These calculated values have been blurred a little, so none is exact.

With approximate HSE06 + spin-orbit coupling, the hole barrier from the first layer into the second for In0.4375Al0.5625As0.0625P0.9375/Al0.4375Ga0.5625As on GaAs(001) is -0.40 eV.
In this work, the conduction offset (film less substrate) for orthorhombic Ag2BaSnSe4(001) grown on rhombohedral gallium oxide (01-12) at the approximate r2SCAN+rVV10 with HSE06 band edges level is -0.36 eV.
In approximate HSE06, the segregation energy (from the interior of Si0.5Ge0.5) associated with Tl replacing Ge or Si at the interface between Si0.5Ge0.5 and the Si(001) substrate (1.69 x 10^14 cm^-2) (remark: the alloy is an ordered stand-in) is about 0.13 eV.
The approximate r2SCAN+rVV10 with HSE06 band edges value of the conduction offset (film less substrate) for orthorhombic bismuth vanadate (010) grown on orthorhombic GeAsSe(001) is about -0.67 eV.
